{"formula": "orthorhombic SrMnGa7Ni13", "sg": "Pmm2", "xc": "ML-r2SCAN, quasi-harmonic to first order", "average linear CTE at 300 K (r2SCAN) [ppm/°C]": 13.0}
{"formula": "amorphous As55Ga13Te32", "xc": "ML-r2SCAN+D3", "remark": "a learned potential made the glass", "per-atom formation energy [eV per atom]": 0.00}
{"formula": "Ba2FeWO6", "sg": "P21/c", "case": "neutral Fe vacancy, Fe-rich", "xc": "ML-r2SCAN+U", "defect formation enthalpy ΔH_f [eV]": 1.63}
{"formula": "Ca2Nb2O7", "sg": "Cmcm", "xc": "ML-evGW0", "estimated band gap E_g [eV]": 4.61}
{"formula": "Ti2AlN(0001) [P6_3/mmc]/TiIr3(100) [Pm-3m] interface", "xc": "ML-r2SCAN+rVV10", "remark": "this method failed a lab check", "work of separation [J m-2]": 6.73}
{"formula": "In3Te2S2", "sg": "C2/m", "case": "(131) surface", "xc": "ML-r2SCAN+rVV10", "vacuum work function [eV]": 4.53}
{"formula": "BaHfxTi1−xO3 (x = 0.5)/KNbxSb1−xO3 (x = 0.75) heterojunction, (001) orientation, at the in-plane lattice constant of KNbO3", "xc": "an ML model of a dielectric-dependent hybrid + SOC", "remark": "this method failed a lab check", "E_c(KNb0.75Sb0.25O3) - E_c(BaHf0.5Ti0.5O3) [eV]": -1.23}
{"formula": "Cu3Au(111)–Bi2Se3 monolayer interface", "xc": "ML-r2SCAN+rVV10 with HSE06 band edges", "remark": "this method failed a lab check", "electron injection barrier [eV]": -0.84}